Machine-learning estimates, not calculations

| Formula | Theory | Remark | Work of separation [J/m²] |
|---|---|---|---|
| Al(100) on top of YPt₃(100) | estimated r2SCAN+rVV10 | - | 5.47 |
| SrMg₂Bi₂(101̄1) on top of KAs(001) | estimated r2SCAN+rVV10 | - | 0.45 |
| PdS(001) on top of Te₂SO₇(010) | estimated r2SCAN+rVV10 | - | 0.24 |
| Pt(111) on top of Cu₂HgSiS₄(010) | estimated r2SCAN+rVV10 | this method failed a lab check: work of separation | 1.51 |
| Au(111) on top of LaZn₅(0001) | estimated r2SCAN+rVV10 | - | 2.94 |
| Ca₃SnO(100) on top of Nd₂O₂S(0001) | estimated r2SCAN+rVV10 | - | 0.77 |
| Bi(0001) on N-ended MoN(11−20) (δ-MoN structure) | estimated r2SCAN+rVV10 | this method has passed no lab check, and failed one on pairs that react | 0.52 |
| SrSe(100) on top of ZnAl₂O₄(100) | estimated r2SCAN+rVV10 | - | 1.2 |
| Hf(101̄0) on top of Ni₃P(110) | estimated r2SCAN+rVV10 | - | 4 |
| Ag(111) on top of TiSi(110) | estimated r2SCAN+rVV10 | - | 1.99 |
| Pm-3m LaPb3(100) on P213 OsSi(100) | estimated r2SCAN+rVV10 | this method failed a lab check: work of separation | 2.97 |
| La(111) deposited on CeO₂(111) (fluorite structure) | estimated r2SCAN+rVV10 | this method failed a lab check: a work of adhesion's change between two substrates | 2.55 |